Predictions of a model fitted to DFT for possibly hypothetical materials.

Within ML-r2SCAN and r2SCAN+rVV10, Na3SbSe3 (P213) is found to have an electronic dielectric constant of 5.44.
Be3Zn7SiWN10 (P21/m) was studied in ML-r2SCAN meta-GGA, where its electronic dielectric constant equals 6.15.
BeNb2O6 (C2/c) was studied in ML-r2SCAN meta-GGA, where its electronic dielectric constant equals 4.65.
AsSb3O7 (C2) was studied in ML-r2SCAN meta-GGA, where its r2SCAN-calculated ε_inf equals 4.40.
Within ML-r2SCAN meta-GGA, LiBTeO5 (Fdd2) is found to have a r2SCAN-calculated ε_inf of 3.36.
Na2SbBr5 (P-1) was studied in ML-r2SCAN meta-GGA, where its r2SCAN-calculated ε_inf equals 3.75.
SrCaAg2F6 (P21/c) was studied in ML-r2SCAN meta-GGA, where its electronic dielectric constant equals 2.49.
Within ML-HSE06 hybrid DFT, CsMnBr3 (P63/mmc) is found to have an electronic dielectric constant of 3.24.